According to ML-PBEsol, Pd5GaBr2 (I4/mmm) has a phonon-limited resistivity at 300 K of 58 μΩ cm.
According to ML-r2SCAN, cubic Ho2PdAg (#225) has a phonon-limited resistivity at 300 K of 17.3 μΩ cm.
According to ML-r2SCAN, hexagonal Sc5In3 (#189) has a phonon-limited resistivity at 300 K of 89 μΩ cm.
At the ML-r2SCAN level, rhombohedral Zr2TaTi2Pb (#166) shows a phonon-limited resistivity at 300 K of 103 μΩ cm.
According to ML-r2SCAN, hexagonal SrInSi (#187) has a phonon-limited resistivity at 300 K of 80 μΩ cm.
According to ML-PBEsol, Mo3Sn (P63/mmc) has a phonon-limited resistivity at 300 K of 25.3 μΩ cm.
At the ML-PBEsol level, Ti3MoC4 (R-3m) shows a phonon-limited resistivity at 300 K of 38.1 μΩ cm.
At the ML-r2SCAN level, cubic AgAuZn2 (#225) shows a phonon-limited resistivity at 300 K of 6.6 μΩ cm.
According to ML-r2SCAN, orthorhombic LuGe (#63) has a phonon-limited resistivity at 300 K of 22.7 μΩ cm.
According to ML-r2SCAN, monoclinic Na2Sb3Te6 (#12) has a phonon-limited resistivity at 300 K of 121 μΩ cm.
According to ML-r2SCAN, BaCaZr4In6 (R-3m) has a phonon-limited resistivity at 300 K of 62 μΩ cm.
At the ML-r2SCAN level, SrMg2Ni3Au9 (Cmmm) shows a phonon-limited resistivity at 300 K of 15.2 μΩ cm.